Q: What does ML-r2SCAN with HSE06 band edges give for ZrZn on In2AsP(001) (remark: this method failed a lab check)?
A: The Ec − EF at the interface is -0.09 eV.